Estimates for ideal, clean interfaces

surrogate r2SCAN+rVV10 predicts that Sr₄As₂O(001) (I4/mmm) with a TiC(100) (Fm-3m) overlayer (remark: this method failed a lab check: work of separation) has a work of separation of 0.7 J/m².